Estimated by a model fitted to DFT

compound & space group & system & theory & remark & (6-/5-) charge transition level above the VBM [eV] \\
\hline
alpha-Al2O3 & No. 167 & oxygen–yttrium complex (OAl–YAl) & ML-predicted HSE & shallow levels aren't counted & 7.79 \\